Rough figures, taken from calculations and perturbed at random.

Using approximate r2SCAN meta-GGA, we find that the segregation energy from bulk Si for the Ge/Si(110) heterojunction with O incorporated interstitially at the interface (at a coverage of 1.59 × 10¹⁴ atoms cm⁻²) is about -0.04 eV.
Going by approximate r2SCAN meta-GGA, the energy of the lowest-lying structure found with net charge +3 and pair distance 3.64 Å, referenced to the closest pair for F on O's site next to a vacancy of O in cubic Sc2O3 (Ia-3) should be 0.03 eV.
Approximate r2SCAN meta-GGA puts the lowest site segregation energy ΔE_seg for K in Pt at 800 K at about -2.9 eV.
The approximate r2SCAN meta-GGA functional places the rigid work of separation for a largely disordered La3Mo electrode on HfSiO4, with 2 O/nm² at the interface (remark: a learned potential made the glass) at about 2.79 J m-2.
Approximate HSE06 hybrid DFT | the Zn_Ga-O_P complex in zinc-blende GaP | association energy for Fermi level at the valence band maximum (energy cost of separating the pair) | 0.8 eV
At the approximate HSE06 hybrid DFT level, the association energy for neutral defects (energy cost of separating the pair) for the Li_Zn-Al_Zn complex in wurtzite ZnO (remark: a level of Li_Zn(0) may be missing; Li_Zn probably holds its hole too weakly here) is 2.97 eV.
For the V_F-Y_Ca complex in fluorite CaF2, the charge-state transition level (0/-1) referenced to the VBM expected from approximate r2SCAN meta-GGA is 7.56 eV.
For the In2Se3-oct/GaSe vdW heterojunction, approximate r²SCAN+rVV10 with HSE06 band edges gives the CBM of In2Se3-oct relative to GaSe as about -2.27 eV.
Applied to the WS2/In2Se3-tet vdW heterojunction (remark: this method failed a lab check: barrier for holes), approximate r²SCAN+rVV10 with HSE06 band edges gives the VBM of In2Se3-tet relative to WS2 as 0.63 eV.
According to approximate r2SCAN meta-GGA, the E_mig within the (1 0 0) plane for Co migration by the interstitial mechanism in HfO2 (P21/c, monoclinic, charge 0, unpaired electrons: 1) equals 2.49 eV.
The approximate r2SCAN meta-GGA number for the rigid work of separation of a crystalline Rh electrode on HfO2, with 2 O/nm² at the interface (remark: a learned potential made the glass) is about 1.55 J m-2.
